formula  method  remark  work of separation [J/m²]
Pb(111)/Sn-terminated 211 MAX-type Ti2SnC(0001) interface  ML-r2SCAN+rVV10  this method failed a lab check  1.11